| crystal | method | remark | electron barrier [eV] |
|---|---|---|---|
| monoclinic CuAl(001)/hexagonal boron nitride (0001) interface | ML-r2SCAN+rVV10 with HSE06 band edges | this method failed a lab check | 2.38 |
| orthorhombic Ru₄Si₃(010)/rhombohedral Ba₃Nb₂O₈(01-12) interface | ML-r2SCAN+rVV10 with HSE06 band edges | this method failed a lab check | 2.19 |
| hexagonal niobium nitride (10-10)/mullite-type Bi₂Al₄O₉(001) interface, coincidence cell 2 | ML-r2SCAN+rVV10 with HSE06 band edges | this method failed a lab check | 2.50 |
| cubic FeNi₃(110)/cubic cadmium selenide (110) interface | ML-r2SCAN+rVV10 with HSE06 band edges | this method failed a lab check | -0.20 |